| formula | symmetry | method | remark | result |
|---|---|---|---|---|
| MgSiN2 | Pna21 | ML-r²SCAN | - | electronic dielectric constant 4.11 |
| CaO8Zn7 | Amm2, no. 38 | ML-r²SCAN | - | static ε_r 9.3 |
| a-Si0.75Ba0.25O0.8N0.63 | - | ML-r²SCAN+rVV10 | a learned potential made the glass | energy of formation -2.21 eV per atom |
| (120) Ni2SnTe4Tl2 surface | Fmm2, no. 42 | ML-r²SCAN+rVV10 | - | specific surface energy 0.39 J m-2 |